Approximate values from a learned model for possibly hypothetical materials:

Hf6CPd2 in C2/m, monoclinic | ML-r²SCAN+rVV10 | bulk modulus: 145 GPa
YLu3Am21Sc7O48 in C2/c | ML-DFT-r2SCAN | bulk modulus: 146 GPa
Hf3Mn3Co8Cu8Ni2 in R-3m, rhombohedral | ML-DFT-r2SCAN | bulk modulus: 162 GPa
Na2Ge2Se5 in Pna2_1, orthorhombic | ML-r²SCAN+rVV10 | bulk modulus: 20.3 GPa
SrMgCuSi2 in I-4m2, tetragonal | ML-DFT-r2SCAN | bulk modulus: 70 GPa
Rb7NbAlGa7Sb4As8 in P-1, triclinic | ML-r²SCAN+rVV10 | bulk modulus: 32.1 GPa
Gd4U3C4O22 in P-3c1, trigonal | ML-r²SCAN+U | bulk modulus: 128 GPa
Hf3Ir3Al2 in P4/mmm | ML-DFT-r2SCAN | bulk modulus: 187 GPa
NbMn2PtV in P4/mmm, tetragonal | ML-DFT-r2SCAN | bulk modulus: 137 GPa
ordered Ta0.25Nb3.75Mn4Ag3Si in R3m, rhombohedral | ML-DFT-r2SCAN | bulk modulus: 129 GPa
Ag3ZnGa7 in C2/m, monoclinic | ML-DFT-r2SCAN | bulk modulus: 73 GPa
LaMg2AuIn in I4mm, tetragonal | ML-DFT-r2SCAN | bulk modulus: 60 GPa
LaSnSbO6 in P312, trigonal | ML-DFT-r2SCAN | bulk modulus: 140 GPa
TiIr2As in Fm-3m, cubic | ML-DFT-r2SCAN | bulk modulus: 211 GPa
Li2Cd2Se3 in C2/m | ML-DFT-r2SCAN | bulk modulus: 34.9 GPa
Ti4SnPd5 in P4/mmm, tetragonal | ML-DFT-r2SCAN | bulk modulus: 153 GPa
AgRhS2 in R-3m | ML-DFT-r2SCAN | bulk modulus: 98 GPa
Rb2Cu2ZrS4 in C2/m, monoclinic | ML-r²SCAN+rVV10 | bulk modulus: 51.0 GPa
Zr2SiC in R-3m | ML-DFT-r2SCAN | bulk modulus: 154 GPa
SrLi3Mg2As3 in P-1, triclinic | ML-r²SCAN+rVV10 | bulk modulus: 47.6 GPa
BeSi3Ag2Bi4Se12 in P2_1/m, monoclinic | ML-DFT-r2SCAN | bulk modulus: 27.3 GPa
Rb3In(IO3)6 in P-1, triclinic | ML-DFT-r2SCAN | bulk modulus: 27.3 GPa
C14H15N3S in P-1, triclinic | ML-r²SCAN+rVV10 | bulk modulus: 11.9 GPa
Mg3CuIn2 in I4 | ML-DFT-r2SCAN | bulk modulus: 51.5 GPa
Sc4GeSe3 in R-3m, rhombohedral | ML-DFT-r2SCAN | bulk modulus: 83 GPa
Ti3ReAl2 in P-3m1, trigonal | ML-DFT-r2SCAN | bulk modulus: 160 GPa
WLi2Au2In in P4mm, tetragonal | ML-DFT-r2SCAN | bulk modulus: 91 GPa
Dy2Ho2Y3 in I-4m2 | ML-DFT-r2SCAN | bulk modulus: 39.3 GPa
CsGeB3O7 in Pna2_1, orthorhombic | ML-DFT-r2SCAN | bulk modulus: 29.9 GPa
KGaPo2 in C2/c, monoclinic | ML-r²SCAN+rVV10 | bulk modulus: 17.9 GPa
NaGdMg2Te4 in P-3m1, trigonal | ML-r²SCAN+rVV10 | bulk modulus: 35.9 GPa
Hf15OsGe16 in Cm | ML-DFT-PBEsol | bulk modulus: 138 GPa